Values estimated by a neural network for real and hypothetical materials (not calculations)

Task: estimate the ML-r2SCAN result for rhombohedral SrNi₂Li [R3̄m].
Answer: cohesive energy with SOC 3.17 eV atom⁻¹